formula  space group  system  method  remark  result
a-Si₂₇As₃₉Sb₁₂Se₂₂ (at.%)  -  -  an ML model of a learned potential  -  density ρ 4.1 g/cm^3
TaPtP  Pnma  -  ML-DFT (PBEsol)  -  bulk modulus K 241 GPa
amorphous Cr68Si32 oxide  -  -  ML-r2SCAN+rVV10  a learned potential made the glass  energy of formation -2.3 eV per atom
orthorhombic Cs₃V₃Ni₂Mo₃F₂₃  No. 74  -  ML-r2SCAN+U  -  hole eff. mass 17 m_e
Ba2SeBr2  P-3m1  -  ML-r2SCAN+rVV10  -  isotopically pure average lattice thermal conductivity at 300 K (r2SCAN, BTE) 1.9 W/m·K
HfMo2 on InP(001)  -  -  ML-DFT (r2SCAN)  -  interface energy -0.1 J/m^2
a-Ta₂O₅–SiO₂–HfO₂ (57.5 mol% Ta₂O₅, 36.2 mol% SiO₂, 6.3 mol% HfO₂)  -  -  ML-r2SCAN+rVV10  a learned potential made the glass  E 84 GPa
Sn3TiO8  Immm  interstitial H  an ML model of the study of a defect (r2SCAN, against HSE06's band edges, with one trapped carrier's self-interaction removed)  further charges may be stable  defect formation energy (DFE) with EF at the center of the band gap, under defect-favoring growth conditions -0.2 eV
interface of β-Al₀.₅In₀.₂₅Ga₁.₂₅O₃ with β-(AlₓGa₁₋ₓ)₂O₃ (x = 0.625), strained to β-Al₀.₅In₀.₅GaO₃ (010)  -  -  an ML model of a dielectric-dependent hybrid + SOC  this method failed a lab check  conduction band discontinuity ΔEc (positive if higher in β-Al₁.₂₅Ga₀.₇₅O₃) 0.9 eV
Fm-3m HoAs(100) on Cccm SrGa2Te4(010)  -  -  ML-r2SCAN+rVV10 with HSE06 band edges  this method failed a lab check; 4f levels left out  n-type SBH 0.3 eV
Fd-3m ScNi2(100) on Pm-3m KTaO3(100)  -  -  ML-r2SCAN+rVV10 with HSE06 band edges  this method failed a lab check  n-type SBH -0.2 eV
tetragonal Ce₈Mn₆FeW  No. 123  -  ML-DFT (r2SCAN)  -  bulk modulus K 47 GPa
rhombohedral K₃In₅RhAu₄  No. 166  -  ML-DFT (r2SCAN)  -  shear elastic modulus 14 GPa
Nb5SiSb2  Cmcm  (111) surface  ML-r2SCAN+rVV10  -  surface formation energy 1.9 J/m^2
orthorhombic Li₂ZnSiSe₄  No. 31  pair of Li_Zn and Zn_Li antisite defects, charge: 0  ML-DFT (r2SCAN)  -  formation energy of a pair of neighbouring anti-site defects 0.4 eV
triclinic PdI₁₀N₂H₈Br₂Cl₂  No. 2  -  ML-hybrid DFT (HSE06)  -  predicted bandgap 1.4 eV
interface of LaScO₃ with PbTiO₃, strained to BiGa₀.₇₅In₀.₂₅O₃ (001)  -  -  an ML model of a dielectric-dependent hybrid + SOC  this method failed a lab check  conduction band discontinuity ΔEc (positive if higher in PbTiO₃) -2.8 eV
rhombohedral RbMn₄S₈  No. 166  -  ML-PBEsol + SOC  -  resistivity ρ at 300 K 134 μΩ cm
orthorhombic Gd₃ThGa₈  No. 44  -  ML-DFT (r2SCAN)  -  resistivity ρ at 300 K 48 μΩ cm
a-SiO₂ with a BaMn overlayer  -  -  ML-DFT (r2SCAN)  a learned potential made the glass  unrelaxed interfacial separation energy per unit area 2.4 J/m^2
hexagonal Na₂InGaO₄(112̄0)  No. 176  from the bulk band edges  ML-hybrid DFT (HSE06)  -  E_vac − E_VBM 5.9 eV
Be(0001) deposited on LiCl(110)  -  -  ML-r2SCAN+rVV10  this method failed a lab check  W_sep 0.3 J/m^2
monoclinic Y₃Ni₂Al₄  No. 12  -  ML-DFT (r2SCAN)  -  ħω_p 3.0 eV
Cd0.25Zn0.75O/Al0.0625Ga0.9375N on Al0.1875Ga0.8125N(10−10)  -  -  ML-HSE06 + SOC  this method failed a lab check  valence band discontinuity ΔEv (positive if higher in Cd₀.₂₅Zn₀.₇₅O) 0.2 eV